crystal; symmetry; theory; refractive index n (λ → ∞)
ZnNaFr2F5; P4/nmm, No. 129; ML-r2SCAN shifted to the HSE06 gap; 1.545
SnCrNaS4; Pm, No. 6; ML-r2SCAN shifted to the HSE06 gap; 2.50